Estimates, from a fitted model

For each compound: ML-estimated static relative permittivity; ML-estimated modulus of rigidity [GPa]; ML-estimated bulk modulus [GPa]
Se0.98S0.02 is 11 9.4 14.3
Ca0.85Sr0.15Ti0.6Zr0.4O3 is 160 97 159
PbTi0.32Hf0.68O3 is 190 48.3 106
AgTa0.7Nb0.3O3 is 360 72 159
BiPOCl8 (Pnma, #62) is 7.3 6.1 11.7
Mg0.31ZrCd0.69Nb2O8 is 28 61 169
PbSiSeO6 is 22 50.0 111
CsNdSb2O7 is 15 59 103
P4mm PbTi0.9Hf0.1O3 is 140 45.2 76
Sr2Eu0.06La0.94NbCe0.018O6.036 is 33 56 125
InCl3 is 6.4 7.8 13.4
KFe2BO5 is 13 44.5 102
CoF6Si is 4.9 36.0 33.5
Se0.75S0.25F6 is 3.7 4.27 7.8
Ca0.48Sr0.52MnO3 (Pnma, #62) is 37 100 170
BaNb2Bi2O9 is 180 57 91
Bi0.4Y0.6VO4 is 22 43.2 122
Hg6Ge2Se7 is 23 13.4 33.4
Ti0.06Te0.94F4 is 11 9.9 16.6
Y2GeS0.25O4.75 is 12 55 128
Rb4In3I13 is 7.6 5.3 10.7
Mn3Ti2(PbO3)5 is 220 48.6 92
P63/m Zr3N8 is 18 77 152
NdCsP2O7 is 8 24.1 43.2
BaTa2SiO8 is 55 75 105
PbTi0.3Hf0.7O3 is 170 48.7 107
Ta4Ca5O15 is 36 77 141
Sr2NdNbO6 is 31 63 131
Be4SnW2O11 is 11 62 121
CdZrO3 is 20 62 159
Be2Al2S5 is 11 46.3 81
B3AsO6 is 5.7 25.8 30.0